bilayer TlS was studied in ML-r2SCAN+rVV10 (remark: this method failed a lab check), where its separation energy per unit area equals 0.359 J m⁻². In<sub>2</sub>O<sub>3</sub>(110) (bixbyite structure) covered by CuPd(110) was studied in ML-r2SCAN+rVV10 with HSE06 band edges, where its n-type barrier height equals 0.21 eV. Within ML-r2SCAN+rVV10, amorphous silicon boron aluminum oxynitride (Si<sub>0.58</sub>B<sub>0.3</sub>Al<sub>0.12</sub>O<sub>0.733</sub>N<sub>0.704</sub>) (remark: a learned potential made the glass) is found to have an energy of formation from the elements of -1.88 eV atom⁻¹. amorphous Ti<sub>0.66</sub>Ta<sub>0.24</sub>La<sub>0.06</sub>Si<sub>0.04</sub>O<sub>2.09</sub> was studied in ML-r2SCAN+rVV10 (remark: a learned potential made the glass), where its density (d) equals 5.18 g/cm^3. a film of YIr on AlAs(110) was studied in ML-r²SCAN, where its interfacial energy per unit area (γ<sub>int</sub>) equals 0.02 J m⁻². Within ML-HSE06+SOC, the ZnCdSe (Zn fraction 0.375)/AlAsSb (Sb fraction 0.5625) heterojunction grown on GaAs(001) (remark: this method failed a lab check) is found to have a conduction band offset of AlAs<sub>0.4375</sub>Sb<sub>0.5625</sub> with respect to Zn<sub>0.375</sub>Cd<sub>0.625</sub>Se of 0.59 eV. Sr<sub>2</sub>SiS<sub>4</sub> [Fddd] was studied in ML-r2SCAN+rVV10, where its shear modulus equals 17.1 GPa. GaCo<sub>2</sub>La<sub>6</sub> [Immm] was studied in ML-r²SCAN, where its Drude plasma frequency equals 1.88 eV.